At the ML model of the study of a defect (r²SCAN+rVV10, against HSE06's band edges) level, interstitial Br in BaHg3Te4 in P-43m (remark: further charges may be stable) shows a defect's formation energy in mid-gap, under the growth that favours it of 1.16 eV.

At the ML-r²SCAN with HSE06 band edges level, interstitial O (Oᵢ) in O₆ScTm₃ in Ia3̄ (in the growth that favours it most) (remark: further charges may be stable) shows a formation energy with Fermi level in mid gap of 0.50 eV.